Approximate values from a learned model.

When MgS0.125Se0.875/In0.875Al0.125P on InAs(001) is calculated with ML-HSE06 + SOC (remark: this method failed a lab check), the VBO (first layer − the second layer) is -1.34 eV. When Zn0.3125Cd0.6875S/Al0.375Ga0.625As0.75P0.25 on Si0.34375Ge0.65625(001) is calculated with ML-HSE06 + SOC (remark: this method failed a lab check), the VBO (first layer − the second layer) is -1.19 eV. We ran ML-HSE06 + SOC on the Zn0.6875Cd0.3125S0.75Se0.25/Ga0.6875Al0.3125As interface on ZnS(001) (remark: this method failed a lab check) and found that its VBO (first layer − the second layer) is -1.29 eV. When GaN/Mg0.3125Zn0.6875O on ZnO(0001) is calculated with ML-HSE06 + SOC (remark: this method failed a lab check), the VBO (first layer − the second layer) is 0.26 eV. We ran ML-HSE06 + SOC on the MgTe0.25Se0.75/InAs interface on GaAs(001) (remark: this method failed a lab check) and found that its VBO (first layer − the second layer) is -1.23 eV. We ran ML-HSE06 + SOC on the AlSb0.75P0.25/Hg0.375Zn0.625S0.3125Te0.6875 interface on GaSb(110) (remark: this method failed a lab check) and found that its VBO (first layer − the second layer) is 0.26 eV. When the Hg0.1875Zn0.25Cd0.4375Mg0.125Te/Hg0.3125Mg0.6875S0.125Te0.875 interface on CdTe(001) is calculated with ML-HSE06 + SOC (remark: this method failed a lab check), the VBO (first layer − the second layer) is 0.31 eV. We ran ML-HSE06 + SOC on the Si/Sn0.0625Ge0.9375 interface on Si(001) (remark: this method failed a lab check) and found that its VBO (first layer − the second layer) is -1.20 eV. We ran ML-HSE06 + SOC on Al0.375Ga0.625Sb/In0.625Al0.375As0.8125Sb0.1875 on Al0.375Ga0.625Sb(110) (remark: this method failed a lab check) and found that its VBO (first layer − the second layer) is 0.40 eV. When the InP0.1875As0.8125/GaSb interface on In0.125Ga0.875As(001) is calculated with ML-HSE06 + SOC (remark: this method failed a lab check), the VBO (first layer − the second layer) is -0.84 eV. When the In0.8125Ga0.1875As0.4375P0.5625/In0.1875Al0.8125As0.6875Sb0.3125 interface on GaSb(001) is calculated with ML-HSE06 + SOC (remark: this method failed a lab check), the VBO (first layer − the second layer) is -0.08 eV. When the Ga0.3125In0.6875P/ZnTe0.0625Se0.9375 interface on GaAs(001) is calculated with ML-HSE06 + SOC (remark: this method failed a lab check), the VBO (first layer − the second layer) is 0.32 eV. We ran ML-HSE06 + SOC on GaP/In0.4375Ga0.5625As0.9375P0.0625 on Si0.25Ge0.75(001) (remark: this method failed a lab check) and found that its VBO (first layer − the second layer) is -0.46 eV. We ran ML-HSE06 + SOC on the Ga0.5Al0.5Sb/Mg0.6875Hg0.3125Se interface on GaSb(001) (remark: this method failed a lab check) and found that its VBO (first layer − the second layer) is 1.46 eV. When ZnO/In0.25Al0.375Ga0.375N on GaN(0001) is calculated with ML-HSE06 + SOC (remark: this method failed a lab check), the VBO (first layer − the second layer) is 0.09 eV. We ran ML-HSE06 + SOC on the In0.25Al0.75As0.5P0.5/GaSb0.25As0.75 interface on GaP(001) (remark: this method failed a lab check) and found that its VBO (first layer − the second layer) is -1.07 eV. When the Ga0.25Al0.75As/Si0.25Ge0.6875Sn0.0625 interface on GaAs(001) is calculated with ML-HSE06 + SOC (remark: this method failed a lab check), the VBO (first layer − the second layer) is -0.95 eV. We ran ML-HSE06 + SOC on the ZnTe0.5Se0.5/In0.375Al0.625As0.5625Sb0.4375 interface on InP(001) (remark: this method failed a lab check) and found that its VBO (first layer − the second layer) is -0.63 eV. When the Ge0.125Si0.875/Ge0.53125Si0.46875 interface on Si0.75Ge0.25(001) is calculated with ML-HSE06 + SOC (remark: this method failed a lab check), the VBO (first layer − the second layer) is -0.37 eV. We ran ML-HSE06 + SOC on the Al0.8125In0.1875N/In0.0625Al0.625Ga0.3125N interface on GaN(0001) (remark: this method failed a lab check) and found that its VBO (first layer − the second layer) is 0.02 eV. We ran ML-HSE06 + SOC on the InP0.1875As0.8125/InAs interface on InAs0.5P0.5(001) (remark: this method failed a lab check) and found that its VBO (first layer − the second layer) is -0.09 eV. When the In0.6875Ga0.3125As0.75P0.25/In0.5625Al0.4375As0.6875Sb0.3125 interface on GaSb(001) is calculated with ML-HSE06 + SOC (remark: this method failed a lab check), the VBO (first layer − the second layer) is -0.02 eV. We ran ML-HSE06 + SOC on Si0.28125Ge0.71875/Ge on GaAs(001) (remark: this method failed a lab check) and found that its VBO (first layer − the second layer) is -0.22 eV. When Si0.625Ge0.375/GaAs0.875P0.125 on GaAs0.25P0.75(001) is calculated with ML-HSE06 + SOC (remark: this method failed a lab check), the VBO (first layer − the second layer) is 0.00 eV.